Learned estimates of DFT results for possibly hypothetical materials (not first-principles results).

compound & space group & functional & result \\
\hline
LaSc2Ir2 & I4/mmm & ML-DFT-r2SCAN & K$_{0}$ 106 GPa \\
(10$\bar{1}$4) Sc$_{17}$YB$_{36}$ surface & R$\bar{3}$m & ML-DFT-r2SCAN & E$_{surf}$ 2.8 J/m^2 \\